Crystal; Space group; Case; Theory; Remark; Result
CdCN2(01-12) deposited on hexagonal CdSe(11-20); -; -; ML-r2SCAN+rVV10 with HSE06 band edges; -; VBO (CdCN2 relative to CdSe) -0.05 eV
Cu5Te4 (1 1 3) surface; Amm2; -; ML-r2SCAN; -; H adsorption energy (r2SCAN) 0.17 eV
TlAgTe; Pnma; Pb on the Tl site; ML-r2SCAN+rVV10 with HSE06 band edges; further charges may be stable; charge-state transition level (+/0) referenced to the VBM 1.09 eV
Si5Ag5W2; C2/m; -; ML-r2SCAN; -; room-temperature resistivity 36.2 uOhm cm
C3H3O2N4I; P-1; -; ML-r2SCAN+rVV10; -; predicted band-gap energy 2.34 eV
Ti(0001) on Mo2C(110) (ζ-Fe2N structure); -; -; ML-r2SCAN+rVV10; this method failed a lab check; ideal work of separation (W_sep) 5.21 J m-2
NaBr(100)/Si(111) interface; -; -; ML-r2SCAN+rVV10; this method failed a lab check; separation work 0.54 J m-2
amorphous Hf56Lu31Si13 oxide; -; -; ML-r2SCAN; a learned potential made the glass; εs 15.4